The numbers that follow are not calculations or measurements: all are machine-learned estimates of what the specified method would give. Some random noise has been added.

If surrogate DFT-HSE06 is used for a single SBe2V defect in diamond cubic silicon, the resulting total association energy (energy released when the vacancy and all dopants come together, all species neutral) is 6.00 eV.
Entry for the La_Ge–Na_Ge complex in diamond-cubic germanium (Fd-3m, no. 227): surrogate DFT-HSE06 binding energy (positive if they attract) (between neutral defects) = 2.8 eV.
Applied to a substitutional vanadium impurity next to a substitutional F impurity in diamond-cubic Ge, surrogate DFT-HSE06 gives the pair binding energy (energy cost of separating the pair) for neutral pair from neutral constituents as 1.9 eV.
Here the interstitial trapping energy (energy before capture minus energy after, neutral charge states throughout) for the complex formed when an interstitial fluorine atom joins a complex of one vacancy and four Al on adjoining lattice sites in α-Ge is given by surrogate DFT-HSE06 as 3.0 eV.
If you need the capture energy (drop in energy on adding one neutral interstitial to the neutral cluster) for one zinc atom in an interstitial position attached to the vacancy-dopant cluster B3V in diamond cubic Si, surrogate DFT-HSE06 gives 4.20 eV.
In the case of a sodium–cadmium defect pair (Naᵢ–Cd_{Ge}) in α-germanium, the complex binding energy (energy cost of separating the pair) for neutral pair from neutral constituents from surrogate DFT-HSE06 is 1.47 eV.
When Si containing the zinc interstitial attached to a vacancy with one Ga on neighbouring lattice sites is treated with surrogate DFT-HSE06, the attachment energy (one extra neutral interstitial joining a neutral cluster, positive if bound) is about 4.7 eV.
Property: complex binding energy (positive means attraction) for neutral defects; system: a complex of interstitial vanadium and interstitial F in silicon-I; surrogate DFT-HSE06 value: about 0.90 eV.
With exchange and correlation described by surrogate DFT-HSE06, the pair binding energy (neutral pair from neutral constituents, positive if bound) for the complex formed by a H substitutional and an O interstitial defect in diamond-cubic germanium is 1.7 eV.
For the vacancy-centred Be2MgV cluster in Si (remark: all defects neutral), the total vacancy-dopant binding energy at the surrogate DFT-HSE06 level of theory is 5.43 eV.
Entry for interstitial carbon trapped by a cluster of one P substituted next to a vacancy in diamond cubic silicon (Fd-3m) (remark: all defects neutral): surrogate DFT-HSE06 interstitial trapping energy = 4.6 eV.
With exchange and correlation described by surrogate DFT-HSE06, the interstitial-to-cluster binding energy for a single tantalum interstitial attached to the vacancy-centred Si3V cluster in Ge (remark: all defects neutral) is about 3.6 eV.
Surrogate DFT-HSE06 puts the binding energy for neutral pair from neutral constituents (positive means attraction) for Fe on Ge's site next to Ga on Ge's site in zinc-blende SiGe (F-43m, an ordered alloy) at 0.38 eV.
